Pt5ZnIn8 in I-4 by ML-r2SCAN -> spectral extent of optical hyperbolicity 0.000 eV
Hf$_{18.5}$Ba$_{7.4}$Sc$_{7.4}$Ti$_{3.7}$O$_{63}$ glass by ML-r2SCAN with HSE06's shift (remark: a learned potential made the glass; this method failed a lab check) -> n(633 nm) 2.012
tetragonal V$_{3}$O$_{6}$(AsO$_{4}$) in P$\bar{4}$m2, tetragonal by ML-r2SCAN+rVV10 -> elastic modulus c$_{66}$ 71.9 GPa
triclinic CeNi$_{2}$O$_{4}$Cl in P$\bar{1}$, triclinic, (001) surface plane by ML-r2SCAN+U -> predicted surface band gap 0.57 eV